Estimates for ideal, clean interfaces

According to ML-estimated r²SCAN+rVV10, platinum silicide (100) on an InGaAs2(100) [zincblende (110)] substrate (remark: this method failed a lab check: work of separation) has a W_sep of 1.9 J/m^2. At the ML-estimated r²SCAN+rVV10 level, silicon disulfide (010) on a LaCuO2(01-12) substrate shows a W_sep of 0.32 J/m^2.